Provenance: each value below was estimated by a machine-learned model emulating the named method, and none was calculated or measured. Some random noise has been added.

If you need the film-substrate work of separation (including relaxation, with the impurity remaining on the surface where it is more stable) for Pd(001) in contact with rock salt-type TiN(001) across an interface containing an amount of H equivalent to 1/3 ML (remark: this method has passed no lab check, and failed one on pairs that react), ML-r2SCAN+rVV10 gives about 2.3 J/m2.
Next is In(101) bonded to HfO2(001) (tetragonal zirconia structure) with 1.4e15 atoms/cm² of H in between (remark: this method failed a lab check: a work of adhesion's change between two substrates), where ML-r2SCAN+rVV10 puts the impurity-modified work of separation at 0.4 J/m².
According to ML-HSE06, the full dissociation energy (cost of separating the cluster into a vacancy and individual dopants, all neutral) for a single C4V defect in germanium equals 1.18 eV.
The ML-r2SCAN data give the interfacial work of separation (both surfaces relaxed, impurity retained by the one that binds it more strongly) for Ru(0001) on baryte-type BaSO4(100) with N at 2.6 atoms per nm² between them (remark: not checked against measurements) as about 0.5 J/m².
This section concerns interstitial Cl paired with substitutional Al on the Si site at nearest-neighbour distance in Si (Fd-3m), whose pair stabilization energy (energy saved by combining two neutral defects into a neutral complex) in ML-HSE06 is 1.2 eV.
Note on the first-neighbour pair formed by the Ga vacancy and an interstitial Al atom in zinc-blende GaP: neutral-pair binding energy (positive when the pair is more stable than its separate neutral parts) with ML-HSE06 is about 6.1 eV.
Modelling the Tl(0001)/O-ended PtCoO2(0001) (delafossite structure) junction incorporating an amount of Zr equivalent to 0.89 ML (remark: this method has passed no lab check, and failed one on pairs that react) with ML-r2SCAN+rVV10, one finds that the relaxed separation work (lower of the values for leaving the impurity on the film or on the substrate) is 0.8 J/m².
Within the ML-r2SCAN+rVV10 approximation, the relaxed work of adhesion for an interface holding Si at a coverage of 1.57 ML between La(111) and TaC(110) (rock salt structure) (remark: this method has passed no lab check, and failed one on pairs that react) takes the value about 3.4 J/m2.
